Compound & Symmetry & Method & Bulk modulus [GPa] \\
\hline
Nb22Al2SiPb & P4/n & ML-r2SCAN & 167 \\
AlAuSe2 & Cc & ML-r²SCAN+rVV10 & 29.9 \\
Hg4LaRb & P6/mmm & ML-r²SCAN+rVV10 & 30.1 \\
ZrPt2Si & Cmcm & ML-r2SCAN & 214 \\